Properties predicted by machine learning for known or invented materials (not calculations).

LaGa₂Al₂ (space group I4/mmm, No. 139), (101)-oriented surface by ML-r²SCAN -> WF 3.07 eV
Al₄Co₃Ge₄Mo₃Pd₂ (space group Amm2, No. 38), (100)-oriented surface by ML-r²SCAN -> r²SCAN adsorption energy of H -0.49 eV
amorphous Bi57Al34Te9 oxide by ML-r²SCAN (remark: a learned potential made the glass) -> dielectric constant κ (static) 19.2
single-layer PtTe₂ on a ZrN (100) electrode by ML-r²SCAN+rVV10 with HSE06 band edges (remark: this method failed a lab check) -> n-type Schottky barrier height 0.60 eV
BiSe₄S (space group P2/m, No. 10), Se–S exchange defect, charge: 0 by ML-r²SCAN+rVV10 -> energy required to interchange two atoms on nearby lattice sites -0.06 eV
Ga₃AlP₄ (space group P4̄3m, No. 215), Fe-for-Ga substitution by ML-HSE (remark: further charges may be stable) -> (0/−) level relative to the valence band maximum 0.78 eV
monolayer MoSe2 on Cu(111) by ML-r²SCAN+rVV10 -> work of separation without relaxation 0.91 J/m2
Rh2WSi6 (space group R-3m) by ML-r²SCAN -> G 102 GPa
ZnBeSe₂ (space group Pna2₁, No. 33) by ML-r²SCAN+rVV10, quasi-harmonic to first order -> average linear CTE at room temperature (r2SCAN) 8.1 10⁻⁶/K
Ba₉NpP₂IO₁₁ (space group P1̄, No. 2), (110)-oriented surface by ML-r²SCAN -> surface energy σ 0.46 J/m2
SrCl₂F₈ (space group I4̄, No. 82) by ML-r²SCAN -> estimated electronic band gap 4.01 eV
crystalline TaY/a-HfO₂ interface by ML-r²SCAN (remark: a learned potential made the glass; this method failed a lab check) -> effective gate work function φm,eff 3.39 eV
CZGS (Cu₂ZnGeS₄) (space group I4̄2m, No. 121), Sm-for-Zn substitution, in the growth that favours it most by ML-r²SCAN with HSE06 band edges (remark: further charges may be stable) -> formation energy with the Fermi level at midgap 1.85 eV
SnBi₈Se₁₁S (space group Pmn2₁, No. 31) by ML-HSE -> estimated electronic band gap 0.95 eV
BaLaAuS₃ (space group Pnma, No. 62) by ML-r²SCAN and r²SCAN+rVV10 -> εs 16.8
Ir (001) on an YVO₄ (110) (zircon type) substrate by ML-r²SCAN+rVV10 with HSE06 band edges -> n-type Schottky barrier height 0.75 eV
K2InNpO6 (space group Fm-3m) by ML-r²SCAN+U -> estimated electronic band gap 1.53 eV
Sr₂HfSe₄ (space group Pbam, No. 55), (111)-oriented surface by ML-r²SCAN+rVV10 -> ionization energy 4.61 eV
Sr₅Ge₃ deposited on SiGe (001) by ML-r²SCAN -> interfacial energy 0.09 J/m2
Ca₂ScTaO₆ (space group C2/m, No. 12) by ML-HSE -> electronic dielectric constant 4.03
Ta₂SbS₁₀ (space group P2₁2₁2, No. 18) by ML-r²SCAN -> G 8.0 GPa
junction between In₀.₅₆₂₅Al₀.₄₃₇₅As₀.₃₁₂₅Sb₀.₆₈₇₅ and GaAs₁₋ₓSbₓ (x = 0.25), pseudomorphic on AlAs(001) by ML-HSE06+SOC (remark: this method failed a lab check) -> VBO (In₀.₅₆₂₅Al₀.₄₃₇₅As₀.₃₁₂₅Sb₀.₆₈₇₅ relative to GaAs₀.₇₅Sb₀.₂₅) 0.48 eV
CoFe₃Ti₄Te₄ (space group P4̄2m, No. 111), (101)-oriented surface by ML-r²SCAN -> surface energy σ 1.25 J/m2
crystalline Pt₃MoN₄/a-Al₂O₃ interface, with 4.5 interfacial O atoms per nm² by ML-r²SCAN (remark: a learned potential made the glass) -> ideal work of separation with unrelaxed surfaces 2.64 J/m2
film of Ti₂AlN (0001) on Sr₂Si (100), lattice match 2 by ML-r²SCAN+rVV10 with HSE06 band edges (remark: this method failed a lab check) -> n-type Schottky barrier height 0.18 eV
Ni₀.₇₂B₀.₂₁C₀.₀₇ metallic glass by ML-r²SCAN (remark: a learned potential made the glass) -> formation energy per atom -0.04 eV/atom
Th₃N₄ (0001)/ZnGeAs₂ (110) stack, lattice match 2 by ML-r²SCAN+rVV10 with HSE06 band edges -> VBO (Th₃N₄ relative to ZnGeAs₂) -0.81 eV
NaAg₇Ga₈O₁₆ (space group P1, No. 1), (012)-oriented surface, from the bulk band edges by ML-r²SCAN -> ionization energy 5.99 eV
ScIr₅Ga₄ (space group P4/mmm, No. 123) by ML-r²SCAN -> room-temperature resistivity 11.4 uOhm cm
Zr₃B₂ (space group Cmmm, No. 65) by ML-r²SCAN -> B0 145 GPa
PdZr₂N₃ (space group P2₁/m, No. 11), (201̄)-oriented surface by an ML model of the study of adsorption in HSE06+D4 (starting from r²SCAN's structures) -> HSE06+D4 adsorption energy of hydrogen -1.11 eV
Mg (0001) on a Sr₂TiO₄ (001) (K2NiF4 type) substrate by ML-r²SCAN+rVV10 (remark: this method failed a lab check) -> interfacial cleavage energy 0.84 J/m2